Machine-learning estimates for possibly hypothetical materials.

ML-DFT-HSE06 predicts that O6 Se2 Sn1 [P21/c, monoclinic] has a high-frequency dielectric constant of 3.22.

ML-DFT-r2SCAN predicts that CaHfCu9B2O16 [C2/c] has an electronic dielectric permittivity ε_el (r2SCAN meta-GGA) of 7.69.

ML-DFT-r2SCAN predicts that Ho1 Na1 O4 Si1 [Pnma, orthorhombic] has a high-frequency dielectric constant of 2.90.

ML-DFT-r2SCAN predicts that Al6 O13 Rb2 Se1 [C2, monoclinic] has an electronic dielectric permittivity ε_el (r2SCAN meta-GGA) of 2.58.